interface between Ta₃Mn and a-SiO₂ by ML-r2SCAN (remark: a learned potential made the glass) → work of separation with slabs frozen at the interface geometry 2.32 J/m^2
interface between crystalline Cd and a-Al₂O₃, interfacial oxygen 4.5 nm⁻² by ML-r2SCAN (remark: a learned potential made the glass) → work of separation with slabs frozen at the interface geometry 2.66 J/m^2
largely disordered Ca3Hf on amorphous Al2O3 by ML-r2SCAN (remark: a learned potential made the glass) → work of separation with slabs frozen at the interface geometry 3.71 J/m^2
interface between Ir₃Zr and a-HfO₂ by ML-r2SCAN (remark: a learned potential made the glass) → work of separation with slabs frozen at the interface geometry 2.96 J/m^2
interface between crystalline MgMo and a-Al₂O₃, interfacial oxygen 4.5 nm⁻² by ML-r2SCAN (remark: a learned potential made the glass) → work of separation with slabs frozen at the interface geometry 2.66 J/m^2
interface between crystalline YLaW₂ and a-ZrO₂, interfacial oxygen 4.5 nm⁻² by ML-r2SCAN (remark: a learned potential made the glass) → work of separation with slabs frozen at the interface geometry 3.85 J/m^2
interface between Al₃Sr and a-Al₂O₃ by ML-r2SCAN (remark: a learned potential made the glass) → work of separation with slabs frozen at the interface geometry 1.55 J/m^2
interface between TiSi₃ and a-Al₂O₃ by ML-r2SCAN (remark: a learned potential made the glass) → work of separation with slabs frozen at the interface geometry 1.32 J/m^2
interface between crystalline Mo₃ZrN₄ and a-Al₂O₃, interfacial oxygen 2 nm⁻² by ML-r2SCAN (remark: a learned potential made the glass) → work of separation with slabs frozen at the interface geometry 2.98 J/m^2
interface between BiPt and a-HfO₂ by ML-r2SCAN (remark: a learned potential made the glass) → work of separation with slabs frozen at the interface geometry 0.23 J/m^2
interface between crystalline AuSb and a-ZrO₂ by ML-r2SCAN (remark: a learned potential made the glass) → work of separation with slabs frozen at the interface geometry 0.35 J/m^2
interface between crystalline RuNb and a-Al₂O₃, interfacial oxygen 4.5 nm⁻² by ML-r2SCAN (remark: a learned potential made the glass) → work of separation with slabs frozen at the interface geometry 2.49 J/m^2